Surrogate-model predictions

| Compound | Space group | System | Functional | Remark | Result |
|---|---|---|---|---|---|
| α-quartz SiO2 | P3221 | B on Si's site next to Y on Si's site | ML-estimated hybrid DFT (HSE06) | shallow levels aren't counted | (+/0) charge transition level below the CBM 6.72 eV |
| c-In₂O₃ | - | complex of an interstitial Fe atom and Ga substituting for In | ML-estimated hybrid DFT (HSE06) | shallow levels aren't counted | (3+/2+) charge transition level below the CBM 1.69 eV |
| m-HfO₂ | - | complex of Ti substituting for Hf and Br substituting for O | ML-predicted hybrid DFT (HSE06) | shallow levels aren't counted | (0/−) charge transition level below the CBM 0.68 eV |